Formula & Symmetry & Case & Method & Remark & Result \\
\hline
amorphous Si77Ta23 oxynitride with 7% N & - & - & ML-r2SCAN & a learned potential made the glass & energy of formation per atom -2.8 eV/atom \\
zinc oxide (10$\bar{1}$0) with a lutetium monosilicide overlayer & - & - & ML-r2SCAN & - & energy per unit interface area -3.3 J/m² \\
glassy silicon magnesium oxynitride (Si$_{0.53}$Mg$_{0.47}$O$_{0.897}$N$_{0.422}$) & - & - & ML-r2SCAN & a learned potential made the glass & predicted bandgap energy with band tails included 3.3 eV \\
LaSc2Se4 & Cmcm & (023) surface & ML-r2SCAN & - & work function Φ 3.8 eV \\
(11$\bar{2}$3)-oriented Zn$_{6}$Ga surface & #148 & - & ML-RPBE & - & RPBE-calculated carbon adsorption energy ΔE_C* 3.8 eV \\
ZrTi5N5 & Cm & - & ML-r2SCAN & - & incompressibility 240 GPa \\
La6Bi3AsTe2 & C2/m & (201) surface & ML-r2SCAN+rVV10 & - & surface energy 0.9 J/m² \\
cubic strontium titanate (100)/monoclinic titanium trisulfide (001) & - & - & ML-r2SCAN+rVV10 with HSE06 band edges & - & VBO (SrTiO$_{3}$ relative to TiS$_{3}$) -0.4 eV \\
MnPt2 & I-4 & - & ML-r2SCAN & - & formation energy from the elements -0.5 eV/atom \\
glassy Se$_{0.57}$Sn$_{0.43}$ & - & - & ML-r2SCAN & a learned potential made the glass & ε$_{s}$ 29 \\
Zn$_{2}$Sn$_{2}$As$_{3}$P & #5 & - & ML-r2SCAN & - & low-frequency dielectric constant 15 \\
bilayer of CaPSe$_{3}$ & - & - & ML-r2SCAN+rVV10 & this method failed a lab check & interfacial work of separation 0.21 J/m² \\
glassy Te$_{0.44}$Ge$_{0.28}$Se$_{0.19}$Si$_{0.09}$ & - & - & ML-r2SCAN+rVV10 & a learned potential made the glass & modulus of elasticity 20 GPa \\
Pt alloyed with N (T = 400 K) & - & - & ML-r2SCAN & - & free energy of grain boundary segregation -0.5 eV \\
Li6Al2Si3Ge & Immm & - & ML-r2SCAN & - & shear modulus μ 43 GPa \\
TlReH$_{2}$Cl$_{8}$ & #160 & - & ML-HSE06 & - & predicted bandgap energy 1.0 eV \\
Cs$_{12}$Sr$_{3}$Cd$_{3}$Te$_{14}$Se$_{2}$ & #23 & - & ML-HSE06 & - & predicted bandgap energy 1.7 eV \\
hexagonal perovskite Ba$_{5}$Ta$_{4}$O$_{15}$ & - & vanadium atom occupying a Ta lattice site & ML-HSE06 & further charges may be stable & acceptor ionization energy (0/-) 3.3 eV \\
(001)-oriented SrY$_{2}$Te$_{4}$ surface & #62 & from the bulk band edges & ML-HSE06 & - & IP 5.4 eV \\
bismuth oxyiodide monolayer contacted by gold(111) & - & - & ML-r2SCAN+rVV10 with HSE06 band edges & this method failed a lab check & Schottky barrier height for electrons -0.2 eV \\
BeFe2O4 & Fd-3m & (331) surface & ML-r2SCAN & - & ΔE_NH$_{3}$* (r2SCAN) -1.4 eV \\
CaHf0.5Ti0.5O3/LaScO3 on LaScO3(001) & - & - & an ML model of a dielectric-dependent hybrid + SOC & this method failed a lab check & VBO (CaHf$_{0.5}$Ti$_{0.5}$O$_{3}$ relative to LaScO$_{3}$) -0.1 eV \\
indium orthoniobate (InNbO$_{4}$) & #30 & (100) surface plane, from the bulk band edges & ML-HSE06 & - & IP 8.4 eV \\
Zr$_{3}$Ti$_{2}$Al$_{3}$Zn$_{5}$In$_{2}$ & #71 & - & ML-r2SCAN & - & Drude plasma energy ħΩ_p 2.5 eV \\